Estimates, from a fitted model

Exercise 4. Use the fact that the ML-estimated band gap of KIn2SbS6 is 2.28 electron volts.

Exercise 4. Use the fact that the ML-estimated band gap of As2Al4O9 is 5.10 electron volts.

Exercise 4. Use the fact that the ML-estimated band gap of K0.99Rb0.01SbSe4 is 1.79 electron volts.

Exercise 4. Use the fact that the ML-estimated band gap of Co0.2Ni0.8SO3 is 3.88 electron volts.

Exercise 4. Use the fact that the ML-estimated band gap of Li0.8Mg0.05Ge1.95Ga0.2N3 (Cmc21) is 3.52 electron volts.

Exercise 4. Use the fact that the ML-estimated band gap of K6InSe2I5 is 3.53 electron volts.